## Sc4MgHf2(0001) surface (space group R-3m, #166)
ML-DFT (r2SCAN) results
surface energy σ: 1.24 J/m^2